Estimated by a model fitted to DFT

Within estimated HSE06, a Hf-for-C substitution adjacent to a Si vacancy (Hf_{C}–V_{Si}) in 4H-CSi (remark: shallow levels aren't counted) is found to have a transition level below conduction band (-1/-2) of 0.68 eV. Within ML-estimated HSE06, a Fe-for-Hf substitution adjacent to a K-for-Hf substitution (Fe_{Hf}–K_{Hf}) in m-HfO2 (remark: shallow levels aren't counted) is found to have a transition level below conduction band (-2/-3) of 3.48 eV.